Surrogate-model predictions for possibly hypothetical materials:

Sr₆Ta₄Zn₂OsAu₄ in Pm, No. 6 was studied in ML-DFT-r2SCAN, where its bulk modulus B0 equals 54 GPa.

BaTaO(H2PO4)(PO4)·H2O in P21/c was studied in ML-r²SCAN+U, where its bulk modulus B0 equals 52 GPa.